At the ML-r2SCAN meta-GGA level, SrRhGa4 in P-62m shows a minimum unscreened plasma frequency of 3.88 eV.
At the ML-r2SCAN meta-GGA level, Li2TlV14Ni7Ru14 in Cm shows a minimum unscreened plasma frequency of 1.53 eV.
At the ML-r2SCAN meta-GGA level, MoSb in I4_1md shows a minimum unscreened plasma frequency of 2.81 eV.
According to ML-r2SCAN meta-GGA, Ir2NbZn in I4/mmm has a minimum unscreened plasma frequency of 2.64 eV.
According to ML-r2SCAN meta-GGA, La3Ru3Ge2 in Cmcm has a minimum unscreened plasma frequency of 1.70 eV.
At the ML-r2SCAN meta-GGA level, WCu5In7 in Imm2 shows a minimum unscreened plasma frequency of 3.34 eV.
According to ML-r2SCAN meta-GGA, ordered Dy3PSe0.5S1.5 in C2/m has a minimum unscreened plasma frequency of 4.00 eV.
At the ML-r2SCAN meta-GGA level, Nb2CoP in P2_1/m shows a minimum unscreened plasma frequency of 2.46 eV.
At the ML-r2SCAN+rVV10 level, Ca2RuGe2 in C2/m shows a minimum unscreened plasma frequency of 1.72 eV.
At the ML-r2SCAN meta-GGA level, Sc4GaSnC2 in P-6m2 shows a minimum unscreened plasma frequency of 0.28 eV.
At the ML-r2SCAN meta-GGA level, Y4Zr12N2O5 in P1 shows a minimum unscreened plasma frequency of 1.18 eV.
At the ML-r2SCAN meta-GGA level, Rh3Sb4 in P42/nmc shows a minimum unscreened plasma frequency of 2.68 eV.
At the ML-r2SCAN meta-GGA level, MgPd5Si2 in Immm shows a minimum unscreened plasma frequency of 3.80 eV.
At the ML-r2SCAN meta-GGA level, YIrRh in P-62m shows a minimum unscreened plasma frequency of 2.50 eV.
At the ML-r2SCAN meta-GGA level, YHf2Zr2TiNi2Sn in P-6m2 shows a minimum unscreened plasma frequency of 1.69 eV.
At the ML-r2SCAN meta-GGA level, Ag4TaSe in I4_1/amd shows a minimum unscreened plasma frequency of 2.14 eV.
At the ML-r2SCAN meta-GGA level, Nb9As4S8 in P-62m shows a minimum unscreened plasma frequency of 0.84 eV.
According to ML-r2SCAN meta-GGA, Ca3Ir3Cu in Cmcm has a minimum unscreened plasma frequency of 1.67 eV.
At the ML-r2SCAN meta-GGA level, Ni3Rh3Pt2 in C2/m shows a minimum unscreened plasma frequency of 4.73 eV.
At the ML-r2SCAN+rVV10 level, BaLaAg2As2 in P-3m1 shows a minimum unscreened plasma frequency of 1.26 eV.
According to ML-r2SCAN meta-GGA, PrGa11 in I4_1/amd has a minimum unscreened plasma frequency of 4.49 eV.
At the ML-r2SCAN meta-GGA level, Ti5S3As2 in R-3m shows a minimum unscreened plasma frequency of 2.56 eV.
At the ML-r2SCAN+rVV10 level, La5Cu2O2 in Fmmm shows a minimum unscreened plasma frequency of 1.79 eV.
At the ML-r2SCAN meta-GGA level, Ba2RhPt3Sc4 in P-4m2 shows a minimum unscreened plasma frequency of 2.28 eV.
According to ML-r2SCAN meta-GGA, ordered MnFeGe0.5Si0.5 in P-3m1 has a minimum unscreened plasma frequency of 3.08 eV.
According to ML-r2SCAN meta-GGA, TbY3Al8 in R3m has a minimum unscreened plasma frequency of 3.23 eV.
According to ML-r2SCAN meta-GGA, AuIrRu2C in P4/mmm has a minimum unscreened plasma frequency of 4.29 eV.
According to ML-r2SCAN meta-GGA, La2PdAu3Sn4 in P-4m2 has a minimum unscreened plasma frequency of 3.59 eV.
At the ML-r2SCAN meta-GGA level, ordered GaGe0.25Sn0.75 in P4/mmm shows a minimum unscreened plasma frequency of 8.58 eV.
According to ML-r2SCAN meta-GGA, Y2NiZn in Amm2 has a minimum unscreened plasma frequency of 2.72 eV.
At the ML-r2SCAN meta-GGA level, LaAu8Sc4 in I4/mmm shows a minimum unscreened plasma frequency of 2.93 eV.
At the ML-r2SCAN meta-GGA level, Pd3Ag2Ga8 in P2/m shows a minimum unscreened plasma frequency of 4.50 eV.